* melt-quenched amorphous Zr–Si–La–O (14.5 at.% Zr, 13.1 at.% Si, 6.9 at.% La and 65.5 at.% O): ML-r2SCAN (remark: a learned potential made the glass) static relative permittivity εr 14.9
* amorphous Ga56Na24Si20 oxide: ML-r2SCAN with HSE06's shift (remark: a learned potential made the glass; this method failed a lab check) estimated optical band gap Eg from the Tauc plot 3.96 eV
* CuSBr5 (P4/n): ML-r2SCAN+U+rVV10 shear modulus of elasticity 7.6 GPa
* melt-quenched amorphous Ti–Hf–La–O (14.3 at.% Ti, 11.8 at.% Hf, 8.7 at.% La and 65.2 at.% O): ML-r2SCAN (remark: a learned potential made the glass) static relative permittivity εr 23.6
* AgPdSbS3 (P212121): ML-r2SCAN average electron effective mass 0.83 m_0
* Hf2Al6Ge (C2/m): an ML model of the bands' velocities (r2SCAN, with PBEsol's spin-orbit correction) plasma energy ħω_p (r2SCAN) 4.43 eV
* GaAlAs2 (R3m), Eu on Ga's site: ML-r2SCAN with HSE06 band edges (remark: further charges may be stable) (0/−1) CTL above the VBM 0.89 eV
* amorphous Hf66Sn34 oxide: ML-r2SCAN+rVV10 (remark: a learned potential made the glass) ρ 8.45 g/cm³
* ZrP2S6 (P42/m), (100) facet, from the bulk band edges: ML-HSE06 valence band maximum below the vacuum level 6.76 eV
* SiCd deposited on amorphous ZrO2: ML-r2SCAN (remark: a learned potential made the glass) work of adhesion Wad for rigid separation 1.10 J m-2
* melt-quenched amorphous SiAsSbTeSe (atomic ratio Si:As:Sb:Te:Se = 18:14:11:47:10): ML-r2SCAN+D3 (remark: a learned potential made the glass) formation energy E_f 0.00 eV per atom
* Mg3Zr3V2O11 (Cm): ML-HSE06 E_form -3.05 eV per atom